| Compound | Symmetry | System | Functional | Remark | Ionization potential (IP) [eV] |
|---|---|---|---|---|---|
| Ag₆TaNbTe₈(001) slab | P4̄m2 | - | ML-r2SCAN+rVV10 | - | 4.47 |
| Ti₂Si₃Sn₆O₂₂(201) slab | P4bm | - | ML-r²SCAN | - | 7.54 |
| V6Pt9S25 | Pbam | (041) surface | ML-r²SCAN | - | 5.51 |
| GeC | P21 | (001) surface | ML-r²SCAN | - | 5.34 |
| Lu₃O₄F(001) slab | C2/m | - | ML-r²SCAN | - | 6.41 |
| Nd(NH₂MoO₃)₃·2H₂O(010) slab | P1̄ | - | ML-r2SCAN+D4 | 4f levels left out | 7.04 |
| Gd₂Si₄CN₆(110) slab | P2₁/c | - | ML-r²SCAN | - | 3.95 |
| Na₂NiO₃(510) slab | C2/m | - | ML-r²SCAN | - | 4.35 |
| RaSb₂Te₄(101̄) slab | P2₁/c | - | ML-r²SCAN | - | 4.56 |
| Sr2Sb2O5 | P21/m | (100) surface | ML-r²SCAN | - | 5.46 |
| SmGaO3 | C2/m | (100) surface | ML-r²SCAN | 4f levels left out | 6.40 |
| Na₂Mg₂O₃(110) slab | P4₃2₁2 | - | ML-r²SCAN | - | 3.89 |
| Sc₃SbSe₃S₃(100) slab | I4₁32 | - | ML-r²SCAN | - | 5.46 |
| InTeI(0001) slab | P3̄m1 | - | ML-r2SCAN+rVV10 | - | 6.17 |
| ThAg2P2 | P-3m1 | (10-11) surface | ML-r²SCAN | - | 4.30 |
| Mg₃TeSe₂(110) slab | Cc | - | ML-r2SCAN+rVV10 | - | 6.29 |
| Sr₄ZnO₅(011) slab | Pnma | - | ML-r²SCAN | - | 3.58 |
| Cs2Li2SiO4 | P-1 | (101) surface | ML-r²SCAN | - | 3.36 |
| Ba₂Zn₂ClF₇(101) slab | P2₁/m | - | ML-r²SCAN | - | 6.89 |
| BePdV₂O₈(114) slab | P4₂/m | - | ML-r²SCAN | - | 7.81 |
| Sr3BN3 | P4/mmm | (100) surface | ML-r2SCAN+rVV10 | - | 2.02 |
| SrMgH₄(110) slab | I4̄2d | - | ML-r²SCAN | - | 5.44 |
| Ca2InSbO6 | P21/c | (11-3) surface | ML-r²SCAN | - | 6.17 |
| LaLi₃S₃(0001) slab | R3̄ | - | ML-r²SCAN | - | 5.14 |